Surrogate-model predictions

{"compound": "baddeleyite-type HfO2", "system": "interstitial fluorine atom adjacent to an interstitial vanadium atom", "method": "surrogate DFT-HSE06", "remark": "shallow levels aren't counted", "E_CBM - E(−1/−2) [eV]": 0.6}
{"compound": "zinc-blende GaAs", "system": "chlorine atom occupying an arsenic site paired with a Se_As substitution", "method": "ML-predicted HSE06", "remark": "shallow levels aren't counted", "CBM-referenced depth of ε(+3/+1) [eV]": 0.74}
{"compound": "bulk 2H-MoS2", "system": "C_i interstitial next to a F_i interstitial", "method": "ML-estimated HSE06", "remark": "shallow levels aren't counted", "transition level below conduction band (+1/0) [eV]": 0.57}
{"compound": "rock-salt MgO", "system": "B_Mg-Zn_Mg pair", "method": "surrogate HSE06", "remark": "shallow levels aren't counted", "CBM-referenced depth of ε(-1/-2) [eV]": 0.32}
{"compound": "4H-SiC", "system": "As_Si substitutional defect as a nearest neighbour of Ga at a site normally held by C", "method": "surrogate HSE06", "remark": "shallow levels aren't counted", "E_C − ε(+2/+1) [eV]": 3.02}
{"compound": "tetragonal SrTiO3", "system": "F interstitial in the first coordination shell of Zn occupying one Sr site", "method": "surrogate HSE06", "remark": "shallow levels aren't counted", "charge transition level (+1/0) below the conduction band minimum [eV]": 2.88}
{"compound": "cubic CaF2", "system": "Si in place of one Ca atom next to Si replacing a Ca atom", "method": "ML-HSE06", "remark": "shallow levels aren't counted", "ε(-2/-4) measured down from the conduction band edge [eV]": 0.3}
{"compound": "hexagonal BN", "system": "defect pair of interstitial vanadium and C incorporated on the B sublattice", "method": "estimated HSE06", "remark": "shallow levels aren't counted", "trap depth Ec − Et (+/0) [eV]": 1.85}
{"compound": "cubic Y2O3", "space_group": "Ia-3", "system": "Ag substituting for Y next to a P atom occupying an Y site", "method": "surrogate HSE06", "remark": "shallow levels aren't counted", "transition level below conduction band (0/-2) [eV]": 1.46}
{"compound": "tungstenite (WS2)", "space_group": "P63/mmc", "system": "Al on the W sublattice and substitutional Lu on the W site on neighbouring sites", "method": "ML-estimated HSE06", "remark": "shallow levels aren't counted", "E_C − ε(-3/-4) [eV]": 0.01}
{"compound": "C", "space_group": "Fd-3m", "system": "F on C's site next to interstitial Cu", "method": "ML-estimated HSE06", "remark": "shallow levels aren't counted", "depth of the +2/+1 level below the CBM [eV]": 4.46}
{"compound": "diamond cubic Si", "system": "Al on the Si sublattice and O on the Si sublattice side by side", "method": "ML-HSE06", "remark": "shallow levels aren't counted", "CBM-referenced depth of ε(+1/0) [eV]": 0.53}
{"compound": "zinc-blende ZnS", "system": "nearest-neighbor pair of a Co interstitial and a Cl atom occupying a S site", "method": "estimated HSE06", "remark": "shallow levels aren't counted", "+2/+1 thermodynamic level below the CBM [eV]": 0.78}
{"compound": "2H-AlN", "system": "C on N's site next to W on Al's site", "method": "estimated HSE06", "remark": "shallow levels aren't counted", "transition level below conduction band (-1/-2) [eV]": 0.02}
{"compound": "zinc-blende AlAs", "system": "nearest-neighbor pair of a tin atom occupying an aluminum site and a germanium atom occupying an aluminum site", "method": "ML-predicted HSE06", "remark": "shallow levels aren't counted", "transition level below conduction band (+1/0) [eV]": 0.02}
{"compound": "InGaZnO4", "space_group": "P2/m", "system": "nearest-neighbor pair of substitutional lanthanum on the zinc sublattice and calcium replacing a gallium atom, an ordered alloy", "method": "ML-estimated HSE06", "remark": "shallow levels aren't counted", "energy of the +1/0 transition below the conduction band bottom [eV]": 2.69}